Estimated by a model fitted to DFT

Formula; Space group; System; Functional; Migration barrier [eV]
HfZrO4; Pc; Ta migration by the interstitial mechanism, ordered ferroelectric, charge 0; estimated HSE06; 1.9
zinc telluride; -; Al interstitial migration, 1+ charge state; surrogate r²SCAN; 1.01
hexagonal silicon carbide; P6₃mc; W interstitial migration, 4H, 1+ charge state; ML-predicted r²SCAN; 2.4
monoclinic hafnium oxide; P2₁/c; N interstitial migration, monoclinic, 1- charge state; ML-estimated HSE06; 2.09
rhombohedral lanthanum aluminate; R3̄c; As interstitial migration, rhombohedral, 5+ charge state; ML-estimated r²SCAN; 2.59
zinc oxide; -; vacancy-mediated Br diffusion on the O sublattice, 1+ charge state; estimated r²SCAN; 2.63
Pt; Fm-3m; Fe migration by the vacancy mechanism, fcc, on Pt's site, paired with a vacancy of Pt; ML-estimated r²SCAN; 1.29
cadmium telluride; -; P interstitial migration, 1+ charge state; ML-r²SCAN; 0.58
monoclinic zirconia; P2₁/c; N interstitial migration, monoclinic, 1- charge state; estimated HSE06; 2.09
cubic zinc sulfide; F4̄3m; Al interstitial migration, zinc-blende, 3+ charge state; surrogate r²SCAN; 1.53
gallium arsenide; -; W interstitial migration, 4+ charge state; surrogate r²SCAN; 1.81
hexagonal tantalum nitride; P6̄m2; vacancy-mediated Cl diffusion on the Ta sublattice, WC-type; ML-r²SCAN; 3.95